Machine-learning estimates for real and hypothetical materials (not simulated directly).

When Mn$_2$PuLaO$_6$ in Pmc2$_1$, #26 is calculated with ML-r2SCAN+U, the hole mass is 4.1 m_e.